LaSn on amorphous Al2O3 with 4.5 O/nm² between them
functional: ML-r2SCAN
remark: a learned potential made the glass; this method failed a lab check
gate electrode EWF: 3.55 eV

BaY2PtO5 [P4/mbm]
functional: ML-r2SCAN
bulk modulus B: 146 GPa

Zr3Si2/InGaP2(110) Schottky junction
functional: ML-r2SCAN
interface energy: 0.08 J/m^2

Ga4Sb3As [P-43m], (100)-oriented surface, from the bulk band edges
functional: ML-HSE06
IP: 4.74 eV

Ca2CrInO6 [P3m1], (01-12)-oriented surface
functional: ML-r2SCAN
work function: 4.90 eV

β-Al1.5In0.5O3/β-Al1.25In0.5Ga0.25O3 interface grown on β-AlIn0.25Ga0.75O3(−201)
functional: an ML model of a dielectric-dependent hybrid + spin-orbit coupling
remark: this method failed a lab check
band offset CBM(β-Al1.25In0.5Ga0.25O3) − CBM(β-Al1.5In0.5O3): -0.37 eV

Pb2MnZrSe5 [Cmc2_1]
functional: ML-r2SCAN
electron effective mass m*: 0.85 m_e

Ag10Si4O13 [P-1], S-for-Si substitution
functional: ML-HSE06
remark: further charges may be stable
charge-state transition level (+/0) referenced to the VBM: 0.78 eV

Ca2ThMg4Pd5Br36 [P2_1/m]
functional: ML-r2SCAN
bulk modulus B: 14.1 GPa

CsAcMgTe3 [P2_1/m], (001)-oriented surface
functional: ML-r2SCAN+rVV10
γ_surf: 0.29 J/m^2

Y3InO6 [R-3], C-for-O substitution
functional: ML-r2SCAN with HSE06 band edges
remark: further charges may be stable
charge-state transition level (0/-) referenced to the VBM: 3.34 eV

1L InSe on a RuAl(110) electrode
functional: ML-r2SCAN+rVV10 with HSE06 band edges
remark: this method failed a lab check
Schottky barrier height for electrons: 0.84 eV

C7H15B10N [P-1]
functional: ML-HSE06
predicted band gap Eg: 4.98 eV

non-crystalline hafnium silicon sodium oxide (Hf0.85Si0.09Na0.06O1.91)
functional: ML-r2SCAN+rVV10
remark: a learned potential made the glass
density ρ: 8.57 g/cm³

non-crystalline aluminum titanium tantalum oxide (Ti/(Al+Ti+Ta) = 0.31, Ta/(Al+Ti+Ta) = 0.17)
functional: ML-HSE06
remark: a learned potential made the glass
predicted gap with tail states: 4.36 eV

amorphous Ba35W28Si25B12 oxide
functional: ML-r2SCAN+rVV10
remark: a learned potential made the glass
Young modulus: 38.8 GPa

1L PbI2 on a ZrSiTe electrode
functional: ML-r2SCAN+rVV10
unrelaxed work of adhesion: 0.19 J/m^2

non-crystalline silicon aluminum titanium oxide (Al/(Si+Al+Ti) = 0.33, Ti/(Si+Al+Ti) = 0.32)
functional: an ML model of a learned potential
density ρ: 2.89 g/cm³

Ba7SrCo12Ag4Sn16 [P4/mmm]
functional: ML-r2SCAN
predicted band gap Eg: 0.00 eV

WTa4 [I4/m]
functional: ML-r2SCAN
rigidity modulus: 76 GPa

PbH4Sc4O6 [C2221]
functional: ML-r2SCAN
rigidity modulus: 64 GPa

Y5Sn3 on BeTe(001)
functional: ML-r2SCAN
interface energy: -0.48 J/m^2

KPb4S5 [C2/m], (001) surface
functional: ML-r2SCAN+rVV10
work function: 4.12 eV

Mo8N5 [P-4m2], neutral N vacancy, N-rich
functional: ML-r2SCAN
E_form: 0.82 eV